Every entry in this file is a machine-learned estimate of what the listed functional would return, not a calculated or measured result. Some random noise has been added.

Evaluating the segregation energy (minimum dopant energy over interface sites minus its energy within the semiconductor) for substitutional Mg sitting between the NbB film and the Si(100) surface (remark: an idealized interface) with estimated r²SCAN gives about -3.1 eV.
Note that the estimated r²SCAN bulk-to-interface transfer energy (dopant energy at the best interface site minus that in the semiconductor) for an extra vanadium atom between lattice sites at the buried interface of CoSi2-covered SiGe(100) (remark: an idealized interface) is about -4.01 eV.
Estimated segregation energy per dopant atom for substitutional Be on the Si site at the PdSi/Si(110) interface (remark: an idealized interface) (estimated r²SCAN): about -1.0 eV.
For interstitial Fe at the interface between VGe2 and Ge(110) (remark: an idealized interface), we find the estimated r²SCAN segregation energy to be -2.8 eV.
Our estimated r²SCAN estimate of the interface segregation energy (lowest-energy interface site minus semiconductor bulk site) for one Ag atom in an interstitial position at an interface site in the ScNiSi (relaxed from COD 1523283)/Si(100) stack (remark: an idealized interface) is -2.0 eV.
Estimated segregation energy (minimum dopant energy over interface sites minus its energy within the semiconductor) for interstitial Na at the interface that Ge(111) forms with ZrSi (FeB type) (remark: an idealized interface) (estimated r²SCAN): about -1.4 eV.
Turning to the As_Si substitutional defect at an interface site in the Ni4B3/Si(100) stack (remark: an idealized interface), the estimated r²SCAN interfacial segregation energy amounts to -1.1 eV.
Applied to Pd5In3 (relaxed from COD 1539292) on Si(111) with the Zr_i defect at the interface (remark: an idealized interface), estimated r²SCAN gives the segregation energy per dopant atom as -2.4 eV.
Within the estimated r²SCAN approximation, the segregation energy per atom (most stable interface position minus a position inside the semiconductor) for the TaB2/Si(100) interface with one Pt atom in an interstitial position (remark: an idealized interface) takes the value -2.18 eV.
The solute segregation energy (energy with the dopant at its preferred interface site less that with it in the semiconductor) that estimated r²SCAN assigns to substitutional As on the Ge site at the interface of Ti5Si3 (Mn5Si3 type) on Ge(110) (remark: an idealized interface) is -1.1 eV.
Evaluating the best-site segregation energy for interstitial Ag sitting between the Er film and the Si(110) surface (remark: an idealized interface) with estimated r²SCAN gives -3.3 eV.
Within estimated r²SCAN, the interface segregation energy (lowest-energy interface site minus semiconductor bulk site) for the Cu interstitial at the buried interface of amorphous SiO2-covered SiGe3(001) (remark: an idealized interface; a learned potential made the glass) comes to -1.00 eV.
Estimated r²SCAN | Be on a host lattice site at the Si(110) face beneath a layer of Sc2Pt (relaxed from COD 2106085) (remark: an idealized interface) | segregation energy (minimum dopant energy over interface sites minus its energy within the semiconductor) | about -1.9 eV
